A fitted model's guesses for known or invented materials (not calculations):

We ran ML-HSE06 on interstitial Gd in GdSc3O6 [#19] (remark: further charges may be stable) and found that its transition level above valence band (+1/0) is 5.07 eV. When Y on Ba's site in BaZnP2OF8 [P1] is calculated with ML-HSE06 (remark: further charges may be stable), the transition level above valence band (+1/0) is 4.32 eV. When Mg on Hf's site in Hf3TiO8 [I-42m] is calculated with ML-r2SCAN with HSE06 band edges (remark: further charges may be stable), the transition level above valence band (+1/0) is 1.12 eV. We ran ML-HSE06 on Si at the N position in Al2(CN2)3 [#167] (remark: further charges may be stable) and found that its transition level above valence band (+1/0) is 2.65 eV.